Estimated by a model fitted to DFT

- 4H-silicon carbide (space group P6<sub>3</sub>mc, No. 186), H<sub>C</sub>-Li<sub>i</sub> complex: surrogate HSE (remark: shallow levels aren't counted) transition level above valence band (+1/0) 0.65 eV
- tetragonal zirconium dioxide (space group P4<sub>2</sub>/nmc, No. 137), vacancy-mediated chlorine diffusion on the oxygen sublattice, q=+3: ML-estimated r²SCAN migration barrier 1.41 eV